# ML estimates for real and hypothetical materials

At the ML-HSE06 hybrid DFT level, trigonal O6PtSeSr (P312) shows an ε_inf of 4.0. According to ML-r2SCAN meta-GGA, the PtSr–a-SiO2 interface (remark: a learned potential made the glass; this method failed a lab check) has an effective work function (EWF) of 2.9 eV.